Surrogate-model predictions

[ML-r2SCAN+rVV10] Ca(001)/rock salt-structured NaF(001) (remark: this method failed a lab check: a work of adhesion's change between two substrates): work of separation = 0.37 J/m²
[ML-r2SCAN+rVV10] AgInS2(110)/KHoS2(10-14) interface: work of separation = 0.65 J/m²
[ML-r2SCAN+rVV10] BaWO4(101)/ThSiO4(110) interface: work of separation = 0.96 J/m²
[ML-r2SCAN+rVV10] HfN(100)/NdTe(100) interface: work of separation = 1.17 J/m²
[ML-r2SCAN+rVV10] P4/mbm YB4(100) on P-62m CaAgP(0001) (remark: this method failed a lab check: work of separation): work of separation = 1.66 J/m²
[ML-r2SCAN+rVV10] BaPdS2(110)/Ag2MoO4(111) interface: work of separation = 0.95 J/m²
[ML-r2SCAN+rVV10] TiGe2(010)/Pd(111) interface: work of separation = 3.56 J/m²
[ML-r2SCAN+rVV10] hexagonal BN(0001)/TlF(100) interface: work of separation = 0.3 J/m²
[ML-r2SCAN+rVV10] Pnnm In4Te3(010) on P21/m ZrS3(001): work of separation = 0.21 J/m²
[ML-r2SCAN+rVV10] P213 ZrOS(100) on Cmc21 SrBi2Ta2O9(100): work of separation = 2.23 J/m²
[ML-r2SCAN+rVV10] ZrTe2(0001)/Ti5Se4(110) interface: work of separation = 0.55 J/m²
[ML-r2SCAN+rVV10] HfO2(010) (Pbca)/cubic ZrO2(110) interface: work of separation = 2.26 J/m²
[ML-r2SCAN+rVV10] NiTe2(0001)/HfSiO4(100) interface (remark: this method failed a lab check: work of separation): work of separation = 0.35 J/m²
[ML-r2SCAN+rVV10] La10Si8O3(10-10)/NbSb2(10-1) interface: work of separation = 1.71 J/m²
[ML-r2SCAN+rVV10] Pm-3m NiAl(110) on Pnma Ni2Ge(100): work of separation = 3 J/m²
[ML-r2SCAN+rVV10] Ag(001)/TiO2(001) (anatase type) (remark: this method failed a lab check: a work of adhesion's change between two substrates): work of separation = 0.76 J/m²